Ba1 C1 Li2 O4 [Pc, No. 7] was studied in ML-DFT (r2SCAN), where its maximum longitudinal piezoelectric strain constant equals 6.7 pC/N. An Ar interstitial (Ar$_{i}$) in SnS$_{2}$ (tin disulfide) [Fd$\bar{3}$m, No. 227] was studied in ML-r2SCAN, against HSE06's band edges, where its energy separation between the deepest defect level and the nearest band edge equals 0.62 eV. Within ML-GW (G0W0 from r2SCAN), As1 Sb1 Sr3 [P2$_{1}$/c, No. 14] is found to have an estimated direct gap E$_{g}$,dir with spin-orbit coupling included of 1.49 eV. Sb2O(TeO4)2 [P41212] was studied in ML-DFT (r2SCAN), where its maximum longitudinal piezoelectric voltage coefficient equals 9 mV m/N.